Estimates for ideal, clean interfaces

According to ML-estimated r2SCAN+rVV10, a cubic LaSn₃(100)/cubic RhSi(110) junction has a work of separation of 2.1 J/m^2.